ML estimates (not first-principles results):

## 1L-SnSe<sub>2</sub>/Sb(01-12) interface
ML-r2SCAN+rVV10 with HSE06 band edges results
remark: this method failed a lab check
Φ<sub>Bn</sub>: 0.13 eV

## 1L-ZrS<sub>2</sub>/Sn(101) interface
ML-r2SCAN+rVV10 with HSE06 band edges results
remark: this method failed a lab check
Φ<sub>Bn</sub>: 0.32 eV

## monolayer ZrS2 on Re(10-10)
ML-r2SCAN+rVV10 with HSE06 band edges results
remark: this method failed a lab check
Φ<sub>Bn</sub>: 0.69 eV

## monolayer MoSSe (Se side down) on RhTe2
ML-r2SCAN+rVV10 with HSE06 band edges results
remark: this method failed a lab check
Φ<sub>Bn</sub>: 1.19 eV

## monolayer MoSSe (Se side down) on VS2
ML-r2SCAN+rVV10 with HSE06 band edges results
remark: this method failed a lab check
Φ<sub>Bn</sub>: 1.66 eV

## 1L-TiS<sub>3</sub>/Au(100) interface
ML-r2SCAN+rVV10 with HSE06 band edges results
remark: this method failed a lab check
Φ<sub>Bn</sub>: 0.25 eV

## 1L-SnO/MoSi<sub>2</sub>(110) interface
ML-r2SCAN+rVV10 with HSE06 band edges results
remark: this method failed a lab check
Φ<sub>Bn</sub>: 1.62 eV

## 1L-HfSe<sub>2</sub>/VTe<sub>2</sub> interface
ML-r2SCAN+rVV10 with HSE06 band edges results
remark: this method failed a lab check
Φ<sub>Bn</sub>: 0.27 eV